# Properties predicted by machine learning for real and hypothetical materials (not simulated directly)

[ML-r²SCAN+U] HfMn₂MoO₆ (space group R3, rhombohedral): maximum local spin magnetic moment μ_spin within a sphere = 4.18 μB
[ML-r²SCAN+rVV10] MnS₂Se₄V₂ (space group R3m, rhombohedral): maximum local spin magnetic moment μ_spin within a sphere = 3.03 μB
[ML-DFT-r2SCAN] GeOPPu (space group Pmc2₁, orthorhombic): maximum local spin magnetic moment μ_spin within a sphere = 4.79 μB
[ML-DFT-r2SCAN] CuS₂V (space group P-6m2, hexagonal): maximum local spin magnetic moment μ_spin within a sphere = 0.74 μB